Compound	Space group	Theory	Reflectance at 450 nm [%]
monoclinic La3Mg6Sc2Pd2 intermetallic	Pm, no. 6	ML-r²SCAN	54.2
Mg3SiGeCN	R-3m	ML-r²SCAN	35.1
orthorhombic Sr3Pd2Cu9 intermetallic	Immm, no. 71	ML-r²SCAN	48.9
cubic TaVWRu intermetallic	F-43m, no. 216	ML-r²SCAN	60.1
Ta4Co3	C2/m	ML-r²SCAN	55.9
orthorhombic La2AuSb3 (lanthanum gold antimonide)	Fmmm, no. 69	ML-r²SCAN	48.8
tetragonal LaMg6Si2 (lanthanum magnesium silicide)	P4/mmm, no. 123	ML-r²SCAN	66.5
rhombohedral Ca2SrCu2Ge2 (calcium strontium copper germanide)	R-3m, no. 166	ML-r²SCAN+rVV10	42.9
PdMg2Zn2Al2	R-3m	ML-r²SCAN	67.2
orthorhombic ScIr5Cu2 intermetallic	Pbam, no. 55	ML-r²SCAN	64.0
hexagonal B2Hf2P4Pt6Y	P-6m2, no. 187	ML-r²SCAN	44.7
trigonal Co2NiCu6 intermetallic	P-3m1, no. 164	ML-r²SCAN	60.1
rhombohedral Al2BaHfIrNi5	R-3m, no. 166	ML-r²SCAN	48.0
Sr3MgSe2	P4/mmm	ML-r²SCAN	23.8
rhombohedral Zn7Ag4SnAu9 intermetallic	R3m, no. 160	ML-r²SCAN	67.2
rhombohedral Zn5InTe6 (zinc indium telluride)	R3m, no. 160	ML-r²SCAN	32.1
rhombohedral ordered CoAs0.5P0.5	R-3m, no. 166	ML-r²SCAN	43.7
monoclinic Ba7Zn18Sn2Ge8 (barium zinc tin germanide)	Cm, no. 8	ML-r²SCAN	56.9
orthorhombic Sr3Ag2Au intermetallic	Cmmm, no. 65	ML-r²SCAN	47.3
orthorhombic VCr2Ga3 intermetallic	Cmmm, no. 65	ML-r²SCAN	49.9
Y5Al6Ga8Pd22	P4mm	ML-r²SCAN	46.4
cubic Hf4Ni2Ge (hafnium nickel germanide)	Fd-3m, no. 227	ML-r²SCAN	47.4
tetragonal Nd2Ni2Bi intermetallic	P4/mbm, no. 127	ML-r²SCAN	52.8
SrHfAs2	R-3m	ML-r²SCAN	28.2